Machine-learning estimates, not calculations

polar orthorhombic HfO2 [Pca21], Ti on the Hf sublattice immediately neighbouring one S atom in place of a host O atom by estimated HSE06 => binding energy of the +6 complex 1.49 eV
4H-SiC [P63mc], nearest-neighbour configuration of P at a site normally held by Si and a single Ni interstitial by estimated HSE06 => binding energy (positive if they attract) (between neutral defects) 0.92 eV